- Pn-3m Cu$_{2}$O(110)/Imma MgB$_{7}$(010) stack: ML-r2SCAN+rVV10 (remark: this method failed a lab check) work of separation 2.88 J/m²
- palladium sulfite (PdSO$_{3}$) in No. 11, (001) slab: ML-r2SCAN+rVV10 surface energy 0.22 J/m2
- crystalline Ru$_{3}$Ti gate on HfO$_{2}$, with 2 O/nm² at the interface: ML-r2SCAN (remark: a learned potential made the glass) unrelaxed work of separation 3.07 J/m²
- Zr$_{3}$PdC$_{2}$ in No. 160: ML-r2SCAN estimated band gap 0.00 eV